# Approximate values from a learned model for real and hypothetical materials (not calculations)

Formula	Symmetry	Theory	Remark	Result
In2TiZr2S6	C2/m, monoclinic	ML-r²SCAN	-	formation enthalpy -1.38 eV per atom
amorphous Si91La9 oxynitride with 45% N	-	ML-r²SCAN+rVV10	a learned potential made the glass	E 137 GPa